{"formula": "Rh(111)/MgTiO₃(101̄4)", "xc": "ML-r2SCAN+rVV10", "remark": "this method failed a lab check", "interface separation energy [J m⁻²]": 1.26}
{"formula": "Pb(111) on LiYF4(101) (scheelite structure)", "xc": "ML-r2SCAN+rVV10", "remark": "this method failed a lab check", "interface separation energy [J m⁻²]": 0.27}
{"formula": "Fe(110) on YF3(001) (β-YF3 structure)", "xc": "ML-r2SCAN+rVV10", "remark": "this method failed a lab check", "interface separation energy [J m⁻²]": 0.90}
{"formula": "Sb(0001)/LaPO₄(001)", "xc": "ML-r2SCAN+rVV10", "remark": "this method failed a lab check", "interface separation energy [J m⁻²]": 0.30}
{"formula": "Sn(100)/Sr-terminated SrZrO₃(101)", "xc": "ML-r2SCAN+rVV10", "remark": "this method failed a lab check", "interface separation energy [J m⁻²]": 0.73}
{"formula": "Ni(001)/ZrSi(111)", "xc": "ML-r2SCAN+rVV10", "remark": "this method failed a lab check", "interface separation energy [J m⁻²]": 4.17}
{"formula": "Re(0001)/MoB₂(011̄2)", "xc": "ML-r2SCAN+rVV10", "remark": "this method failed a lab check", "interface separation energy [J m⁻²]": 4.33}
{"formula": "Ta(110)/BeAl₂O₄(100)", "xc": "ML-r2SCAN+rVV10", "remark": "this method failed a lab check", "interface separation energy [J m⁻²]": 2.05}
{"formula": "Nb(110) on MgF2(101) (rutile structure)", "xc": "ML-r2SCAN+rVV10", "remark": "this method failed a lab check", "interface separation energy [J m⁻²]": 0.84}
{"formula": "Ru(0001)/LaGaO₃(120)", "xc": "ML-r2SCAN+rVV10", "remark": "this method failed a lab check", "interface separation energy [J m⁻²]": 1.67}
{"formula": "Cu(001)/NiSi(210)", "xc": "ML-r2SCAN+rVV10", "remark": "this method failed a lab check", "interface separation energy [J m⁻²]": 3.10}
{"formula": "Bi(0001)/B-terminated Ta₂B(001)", "xc": "ML-r2SCAN+rVV10", "remark": "this method failed a lab check", "interface separation energy [J m⁻²]": 1.30}
{"formula": "Li(110)/Ca-terminated CaSnO₃(010)", "xc": "ML-r2SCAN+rVV10", "remark": "this method failed a lab check", "interface separation energy [J m⁻²]": 1.14}
{"formula": "RuAl(110)/C-terminated Ti₃AlC(001)", "xc": "ML-r2SCAN+rVV10", "remark": "this method failed a lab check", "interface separation energy [J m⁻²]": 4.06}
{"formula": "Co(0001)/Ta₃N₅(011)", "xc": "ML-r2SCAN+rVV10", "remark": "this method failed a lab check", "interface separation energy [J m⁻²]": 1.99}
{"formula": "Ir(001)/Al-terminated Ti₂AlN(0001)", "xc": "ML-r2SCAN+rVV10", "remark": "this method failed a lab check", "interface separation energy [J m⁻²]": 5.62}